# Learned estimates of DFT results for possibly hypothetical materials (not calculations)

CsSnAsO₄ (P2₁/m); ML-r²SCAN with spin–orbit coupling; conduction-band spin splitting Δ_c: 0.0 meV
Bi3Mg2Sb3O14 (R-3m); ML-r²SCAN with spin–orbit coupling; conduction-band spin splitting Δ_c: 0.0 meV
Y₂MgTe₄ (Pmc2₁); ML-r²SCAN with spin–orbit coupling; conduction-band spin splitting Δ_c: 0.0 meV
ZnGa₂SnAs₄ (I-42m); ML-r²SCAN with spin–orbit coupling; conduction-band spin splitting Δ_c: 0.0 meV
ordered Mg₀.₅Hg₀.₅As₄ (P2₁); ML-r²SCAN with spin–orbit coupling; conduction-band spin splitting Δ_c: 0.6 meV
C₁₄H₁₀FFeN₂Te₃S (P-1); ML-r²SCAN with spin–orbit coupling; conduction-band spin splitting Δ_c: 0.0 meV
Ca4BiCl5 (P-3m1); ML-r²SCAN with spin–orbit coupling; conduction-band spin splitting Δ_c: 0.0 meV
BaPdO₃ (P6₃mc); ML-r²SCAN with spin–orbit coupling; conduction-band spin splitting Δ_c: 0.0 meV